compound	space group	case	method	formation energy [eV]
LaPO₄	No. 63	neutral vacancy on the phosphorus sublattice, phosphorus chemical potential at its upper limit	ML-r²SCAN	12.75
ZnTiN2	P63/mmc	neutral N vacancy, N-rich	ML-r²SCAN	1.21
La3AsNS	P21/m	neutral S vacancy, S-rich	ML-r²SCAN	5.27
Ga₃SbAs₂	No. 9	neutral vacancy on the gallium sublattice, gallium chemical potential at its upper limit	ML-r2SCAN+rVV10	2.83
Al₂N	No. 143	neutral vacancy on the nitrogen sublattice, nitrogen chemical potential at its upper limit	ML-r²SCAN	3.73
Bi₂SnO₅	No. 36	neutral vacancy on the bismuth sublattice, bismuth chemical potential at its upper limit	ML-r²SCAN	6.08
Ti₄Sn₂N	No. 139	neutral vacancy on the tin sublattice, tin chemical potential at its upper limit	ML-r²SCAN	2.62
La₈Ir₃PtTe₄	No. 166	neutral vacancy on the iridium sublattice, iridium chemical potential at its upper limit	ML-r²SCAN	1.56
Sc₄NiCu₂Al	No. 166	neutral vacancy on the nickel sublattice, nickel chemical potential at its upper limit	ML-r²SCAN	1.53
La₂PS	No. 166	neutral vacancy on the lanthanum sublattice, lanthanum chemical potential at its upper limit	ML-r²SCAN	4.14
HfTi₂In₃As₃	No. 225	neutral vacancy on the indium sublattice, indium chemical potential at its upper limit	ML-r²SCAN	-0.15
Sc₂InO₂	No. 139	neutral vacancy on the oxygen sublattice, oxygen chemical potential at its upper limit	ML-r²SCAN	6.20
MnFe3N4	P4mm	neutral N vacancy, N-rich	ML-r²SCAN	0.85
Zn₂HfO₄	No. 227	neutral vacancy on the hafnium sublattice, hafnium chemical potential at its upper limit	ML-r²SCAN	15.01
In₂HfO₅	No. 15	neutral vacancy on the oxygen sublattice, oxygen chemical potential at its upper limit	ML-r²SCAN	4.38
AgBTeS	No. 9	neutral vacancy on the silver sublattice, silver chemical potential at its upper limit	ML-r2SCAN+rVV10	0.24
C₁₅H₁₁ClO₂	No. 2	neutral vacancy on the oxygen sublattice, oxygen chemical potential at its upper limit	ML-r2SCAN+rVV10	2.87
V₃PC	No. 63	neutral vacancy on the phosphorus sublattice, phosphorus chemical potential at its upper limit	ML-r²SCAN	2.71
La₂NdCuGa₂O₉	No. 13	neutral vacancy on the oxygen sublattice, oxygen chemical potential at its upper limit	ML-r²SCAN	1.42
Sc3B4	Immm	neutral B vacancy, B-rich	ML-r²SCAN	2.51
Ce₃InN	No. 221	neutral vacancy on the nitrogen sublattice, nitrogen chemical potential at its upper limit	ML-r²SCAN	4.17
Y2Sc4Si6O21	C2	neutral O vacancy, O-rich	ML-r²SCAN	5.84
Ca₂TeO₄	No. 14	neutral vacancy on the tellurium sublattice, tellurium chemical potential at its upper limit	ML-r²SCAN	4.67
MgAu₂Zn₂	No. 139	neutral vacancy on the gold sublattice, gold chemical potential at its upper limit	ML-r²SCAN	0.92